Surrogate-model predictions

When the hexagonal LaGa2 (0001)/cubic InP (111)B interface is calculated with ML-predicted r2SCAN+rVV10 (remark: this method failed a lab check: work of separation), the ideal work of separation (W_sep) is 2.92 J m-2. We ran ML-predicted r2SCAN+rVV10 on P21/m MoTe2(001) on P-3m1 MgO2H2(0001) (remark: this method failed a lab check: work of separation) and found that its ideal work of separation (W_sep) is 0.26 J m-2. We ran ML-predicted r2SCAN+rVV10 on the cubic ThSe (100)/hexagonal YSF (10-10) interface (remark: this method failed a lab check: work of separation) and found that its ideal work of separation (W_sep) is 0.55 J m-2. When the cubic MgPd (110)/trigonal Mg3Sb2 (10-11) interface is calculated with ML-predicted r2SCAN+rVV10 (remark: this method failed a lab check: work of separation), the ideal work of separation (W_sep) is 1.3 J m-2. We ran ML-predicted r2SCAN+rVV10 on the tetragonal Ba4As2O (110)/trigonal CaMg2As2 (0001) interface and found that its ideal work of separation (W_sep) is 0.6 J m-2. When P63/mmc Ru(0001) on Pnma Cr3C(010) is calculated with ML-predicted r2SCAN+rVV10, the ideal work of separation (W_sep) is 6.35 J m-2. We ran ML-predicted r2SCAN+rVV10 on the rhombohedral Ba2PCl (10-14)/cubic NaF (100) interface and found that its ideal work of separation (W_sep) is 0.42 J m-2. We ran ML-predicted r2SCAN+rVV10 on the hexagonal Cd (10-11)/cubic YB6 (110) interface and found that its ideal work of separation (W_sep) is 1.58 J m-2. When the Tl (0001)/BeO (11−20) (wurtzite type) interface is calculated with ML-predicted r2SCAN+rVV10 (remark: this method failed a lab check: a work of adhesion's change between two substrates), the separation work is 0.39 J m-2. We ran ML-predicted r2SCAN+rVV10 on the tetragonal V8N (100)/cubic HoAs (100) interface and found that its ideal work of separation (W_sep) is 2.87 J m-2. We ran ML-predicted r2SCAN+rVV10 on the cubic Na2Se (110)/orthorhombic CaSnO3 (100) interface and found that its ideal work of separation (W_sep) is 0.72 J m-2. We ran ML-predicted r2SCAN+rVV10 on the cubic LaH2 (111)/orthorhombic Zr3AlN (001) interface and found that its ideal work of separation (W_sep) is 1.64 J m-2. We ran ML-predicted r2SCAN+rVV10 on the Pb (001)/Co-ended CoSi (111) (FeSi type) interface (remark: this method has passed no lab check, and failed one on pairs that react) and found that its separation work is 1.56 J m-2. We ran ML-predicted r2SCAN+rVV10 on the tetragonal ZnGa2S4 (100)/cubic SrMnO3 (100) interface and found that its ideal work of separation (W_sep) is 0.83 J m-2. We ran ML-predicted r2SCAN+rVV10 on P-3m1 SiTe2(0001) on Imma Ca3GeO(110) (remark: this method failed a lab check: work of separation) and found that its ideal work of separation (W_sep) is 1.44 J m-2. When R-3m KPrTe2(0001) on P4/nmm LaOF(101) is calculated with ML-predicted r2SCAN+rVV10, the ideal work of separation (W_sep) is 0.31 J m-2. We ran ML-predicted r2SCAN+rVV10 on the tetragonal ZrS (001)/tetragonal MnAl (001) interface and found that its ideal work of separation (W_sep) is 1.63 J m-2. When the orthorhombic SrRuO3 (100)/cubic TaN (100) interface is calculated with ML-predicted r2SCAN+rVV10, the ideal work of separation (W_sep) is 2.5 J m-2. When P63/mmc Ti3Al(0001) on R-3m YOF(0001) is calculated with ML-predicted r2SCAN+rVV10 (remark: this method failed a lab check: work of separation), the ideal work of separation (W_sep) is 0.85 J m-2. We ran ML-predicted r2SCAN+rVV10 on the cubic CsPbF3 (110)/tetragonal ZnCN2 (110) interface and found that its ideal work of separation (W_sep) is 0.56 J m-2. We ran ML-predicted r2SCAN+rVV10 on the cubic HfC (100)/tetragonal K2PtCl4 (001) interface (remark: this method failed a lab check: work of separation) and found that its ideal work of separation (W_sep) is 0.27 J m-2. When the Co (0001)/NaCl (110) (rock salt type) interface is calculated with ML-predicted r2SCAN+rVV10 (remark: this method failed a lab check: a work of adhesion's change between two substrates), the separation work is 0.62 J m-2. We ran ML-predicted r2SCAN+rVV10 on the Ti (0001)/ReB2 (11−20) (rhenium diboride type) interface (remark: this method has passed no lab check, and failed one on pairs that react) and found that its separation work is 6.07 J m-2. When Pmn21 Cu2CdSiSe4(010) on P42/mnm SnO2(110) is calculated with ML-predicted r2SCAN+rVV10, the ideal work of separation (W_sep) is 0.79 J m-2. We ran ML-predicted r2SCAN+rVV10 on the orthorhombic ScAlN2 (100) [wurtzite (11-20)]/orthorhombic SnS (100) interface and found that its ideal work of separation (W_sep) is 1.1 J m-2. We ran ML-predicted r2SCAN+rVV10 on the tetragonal LaOF (100)/cubic CdS (100) interface and found that its ideal work of separation (W_sep) is 1.02 J m-2. We ran ML-predicted r2SCAN+rVV10 on La(001) on TaN(001) (rock salt structure) (remark: this method has passed no lab check, and failed one on pairs that react) and found that its separation work is 1.99 J m-2. When the cubic CdS (100)/rhombohedral CuRhO2 (01-12) interface is calculated with ML-predicted r2SCAN+rVV10, the ideal work of separation (W_sep) is 1.11 J m-2. When the orthorhombic YGe (010)/hexagonal BN (0001) interface is calculated with ML-predicted r2SCAN+rVV10 (remark: this method failed a lab check: work of separation), the ideal work of separation (W_sep) is 0.34 J m-2. We ran ML-predicted r2SCAN+rVV10 on I4/mcm Mo5Si3(101) on Fm-3m LaMg3(110) and found that its ideal work of separation (W_sep) is 2.68 J m-2. We ran ML-predicted r2SCAN+rVV10 on the Os (0001)/LiTaO3 (10−10) (lithium niobate type) interface (remark: this method failed a lab check: a work of adhesion's change between two substrates) and found that its separation work is 1.41 J m-2. We ran ML-predicted r2SCAN+rVV10 on the tetragonal FePt (001)/cubic LiZnP (110) interface (remark: this method failed a lab check: work of separation) and found that its ideal work of separation (W_sep) is 3.04 J m-2.